Estimates for ideal, clean interfaces

With ML-estimated r²SCAN+rVV10, we obtain for cubic ZrO2 (110) with a Ti2AlN (0001) overlayer (remark: this method failed a lab check: work of separation) a separation work of 2.8 J/m2.

Calculations on KErTe2 (10-14) with an AlPO4 (0001) overlayer with ML-estimated r²SCAN+rVV10 yield a separation work of 1.2 J/m2.

Calculations on P4/mbm Nb3Si2(110) on Pm-3m TmAu(110) with ML-estimated r²SCAN+rVV10 yield a separation work of 3.3 J/m2.

With ML-estimated r²SCAN+rVV10, we obtain for TmN (100) with a W2B (001) overlayer (remark: this method failed a lab check: work of separation) a separation work of 3.3 J/m2.

Calculations on HgIn (01-12) with a TiSe2 (0001) overlayer with ML-estimated r²SCAN+rVV10 yield a separation work of 0.6 J/m2.

Calculations on Pm-3m NdB6(111) on I4/m Ti5Te4(100) with ML-estimated r²SCAN+rVV10 yield a separation work of 0.5 J/m2.

With ML-estimated r²SCAN+rVV10, we obtain for TaSi2 (10-11) with an Al (110) overlayer a separation work of 2.4 J/m2.

Calculations on Ni (110) with a CoGa (111) overlayer with ML-estimated r²SCAN+rVV10 yield a separation work of 4.7 J/m2.

With ML-estimated r²SCAN+rVV10, we obtain for MgO2H2 (0001) with a Zn2V2O7 (110) overlayer a separation work of 0.5 J/m2.

With ML-estimated r²SCAN+rVV10, we obtain for RuO2 (100) with an YbPd (110) overlayer a separation work of 2.6 J/m2.

With ML-estimated r²SCAN+rVV10, we obtain for Cu2ZnGeSe4 (101) with a RbF (100) overlayer a separation work of 0.2 J/m2.

Calculations on Lu (0001) with an IrGe4 (0001) overlayer with ML-estimated r²SCAN+rVV10 yield a separation work of 3.8 J/m2.

With ML-estimated r²SCAN+rVV10, we obtain for BaSe (100) with a Ni2B (101) overlayer (remark: this method failed a lab check: work of separation) a separation work of 1.2 J/m2.

Calculations on P63/mmc Ru(0001) on P42/mnm MgH2(110) with ML-estimated r²SCAN+rVV10 (remark: this method failed a lab check: work of separation) yield a separation work of 2.1 J/m2.

With ML-estimated r²SCAN+rVV10, we obtain for P21/m TaSe3(001) on Pcca BiGaO3(010) (remark: this method failed a lab check: work of separation) a separation work of 0.3 J/m2.

With ML-estimated r²SCAN+rVV10, we obtain for Y (0001) bonded to TiO2-terminated cubic perovskite-type BaTiO3 (001) (remark: this method failed a lab check: a work of adhesion's change between two substrates) an ideal work of separation (W_sep) of 3.1 J/m2.

Calculations on BaGeF6 (01-12) with a NbP (001) overlayer with ML-estimated r²SCAN+rVV10 (remark: this method failed a lab check: work of separation) yield a separation work of 1.1 J/m2.

With ML-estimated r²SCAN+rVV10, we obtain for NiGe (001) with an AuSn4 (010) overlayer a separation work of 1.5 J/m2.

Calculations on LuRh2 (100) with a CuAu3 (110) overlayer with ML-estimated r²SCAN+rVV10 yield a separation work of 3.7 J/m2.

Calculations on TaSi2 (0001) with an Al (100) overlayer with ML-estimated r²SCAN+rVV10 yield a separation work of 3 J/m2.

Calculations on Pb(001) on SiC(11−20) (4H structure) with ML-estimated r²SCAN+rVV10 (remark: this method failed its lab check) yield an ideal work of separation (W_sep) of 1.3 J/m2.

Calculations on Fd-3m LaPt2(111) on Fm-3m ScSe(100) with ML-estimated r²SCAN+rVV10 yield a separation work of 1.5 J/m2.

With ML-estimated r²SCAN+rVV10, we obtain for ScNi2 (110) with a Tc (10-11) overlayer a separation work of 4.6 J/m2.

With ML-estimated r²SCAN+rVV10, we obtain for tetragonal BaTiO3 (110) with a Sb2Se3 (101) overlayer a separation work of 0.5 J/m2.

With ML-estimated r²SCAN+rVV10, we obtain for Mo (110) bonded to zabuyelite-type Li2CO3 (001) (remark: this method failed a lab check: a work of adhesion's change between two substrates) an ideal work of separation (W_sep) of 0.5 J/m2.

Calculations on Rh (001) bonded to fluorite-type CeO2 (110) with ML-estimated r²SCAN+rVV10 (remark: this method failed a lab check: a work of adhesion's change between two substrates) yield an ideal work of separation (W_sep) of 2 J/m2.

Calculations on Na2Se (111) with a RbF (100) overlayer with ML-estimated r²SCAN+rVV10 yield a separation work of 0.4 J/m2.

With ML-estimated r²SCAN+rVV10, we obtain for YAg (111) with a TiB2 (10-11) overlayer a separation work of 2.6 J/m2.

With ML-estimated r²SCAN+rVV10, we obtain for Fm-3m TaN(100) on Ccce AuSn4(110) a separation work of 1.1 J/m2.

Calculations on Ar (100) with a Fe (110) overlayer with ML-estimated r²SCAN+rVV10 (remark: this method failed a lab check: work of separation) yield a separation work of 0.1 J/m2.

With ML-estimated r²SCAN+rVV10, we obtain for FeAl3Si2 (110) with a NbAs2 (001) overlayer a separation work of 2.9 J/m2.

With ML-estimated r²SCAN+rVV10, we obtain for MoSe2 (0001) with a Mo3Te4 (11-20) overlayer (remark: this method failed a lab check: work of separation) a separation work of 0.2 J/m2.